junction between GaAs₀.₁₈₇₅P₀.₈₁₂₅ and Al₀.₂₅Ga₀.₇₅As₀.₈₁₂₅P₀.₁₈₇₅, pseudomorphic on ZnS₀.₄₃₇₅Se₀.₅₆₂₅(110) / ML-HSE06 + spin-orbit coupling (remark: this method failed a lab check) / barrier height for electrons going from GaAs₀.₁₈₇₅P₀.₈₁₂₅ to Al₀.₂₅Ga₀.₇₅As₀.₈₁₂₅P₀.₁₈₇₅: -0.04 eV
junction between InAs₀.₉₃₇₅P₀.₀₆₂₅ and GaP₀.₁₂₅Sb₀.₈₇₅, pseudomorphic on GaSb(001) / ML-HSE06 + spin-orbit coupling (remark: this method failed a lab check) / barrier height for electrons going from InAs₀.₉₃₇₅P₀.₀₆₂₅ to GaP₀.₁₂₅Sb₀.₈₇₅: 0.73 eV
junction between Al₀.₉₃₇₅Ga₀.₀₆₂₅As and GaAs₀.₇₅P₀.₂₅, pseudomorphic on InP(001) / ML-HSE06 + spin-orbit coupling (remark: this method failed a lab check) / barrier height for electrons going from Al₀.₉₃₇₅Ga₀.₀₆₂₅As to GaAs₀.₇₅P₀.₂₅: -0.26 eV
junction between In₀.₃₇₅Al₀.₆₂₅P and Cd₀.₀₆₂₅Zn₀.₉₃₇₅Se, pseudomorphic on GaAs(001) / ML-HSE06 + spin-orbit coupling (remark: this method failed a lab check) / barrier height for electrons going from In₀.₃₇₅Al₀.₆₂₅P to Cd₀.₀₆₂₅Zn₀.₉₃₇₅Se: -0.08 eV
MgS/In0.375Ga0.625P on AlAs(001) / ML-HSE06 + spin-orbit coupling (remark: this method failed a lab check) / barrier height for electrons going from MgS to In₀.₃₇₅Ga₀.₆₂₅P: -0.41 eV
In0.6875Al0.3125As/In0.25Al0.75Sb on InAs(001) / ML-HSE06 + spin-orbit coupling (remark: this method failed a lab check) / barrier height for electrons going from In₀.₆₈₇₅Al₀.₃₁₂₅As to In₀.₂₅Al₀.₇₅Sb: 0.97 eV
junction between Si₀.₆₅₆₂₅Ge₀.₃₄₃₇₅ and In₀.₂₅Al₀.₇₅As, pseudomorphic on GaP₀.₅₆₂₅Sb₀.₄₃₇₅(001) / ML-HSE06 + spin-orbit coupling (remark: this method failed a lab check) / barrier height for electrons going from Si₀.₆₅₆₂₅Ge₀.₃₄₃₇₅ to In₀.₂₅Al₀.₇₅As: 0.62 eV
junction between Cd₀.₈₇₅Mg₀.₁₂₅Te and Hg₀.₅₆₂₅Mg₀.₄₃₇₅Te, pseudomorphic on CdTe(001) / ML-HSE06 + spin-orbit coupling (remark: this method failed a lab check) / barrier height for electrons going from Cd₀.₈₇₅Mg₀.₁₂₅Te to Hg₀.₅₆₂₅Mg₀.₄₃₇₅Te: -0.40 eV